Estimates, from a fitted model

Columns: ML-estimated bulk modulus K [GPa]; ML-estimated Debye θ [K]
RuPO$_{4}$ = 97 498
NbN$_{1.0282}$Bi$_{0.0318}$ = 287 417
MgTiO2.96S0.04 = 162 682
Nd$_{2}$InZn$_{5}$ = 70 280
CeFeSbO = 79 276
LiAlP$_{4}$O$_{12}$ = 46.3 522
Mg$_{0.2}$Fe$_{1.8}$SiO$_{4}$ = 146 538
V$_{0.97}$Sb$_{1.95}$Bi$_{0.05}$ = 85 250
LiTi$_{3}$ = 78 413
RbMg$_{3}$ScP$_{2}$O$_{10}$ = 96 592
Sb$_{0.95}$As$_{0.05}$ = 40.5 208
YTa = 85 221
GdPdCl5 = 24.1 181
Ba$_{0.08}$Sr$_{0.92}$ZnV$_{2}$O$_{7}$ = 61 369
Ga$_{2}$Ge$_{2}$O$_{7}$ = 116 490
La$_{3}$Zr$_{3}$Ga$_{8}$Rh$_{3}$ = 99 284
Mn$_{2}$MoO$_{6}$ = 138 491
Mg$_{2}$Ga$_{4}$Ni$_{6}$Mo$_{3}$ = 161 329
Ba2CrFeO6 = 135 401
CeInTe$_{2}$ = 39.8 175
K2OsS4 = 18.1 181
La$_{3}$NaS$_{3}$O$_{2}$ = 66 287
Zr$_{0.81}$Cd$_{0.19}$O$_{2}$ = 181 510
K$_{0.99}$Na$_{0.01}$AlSiO$_{4}$ = 58 500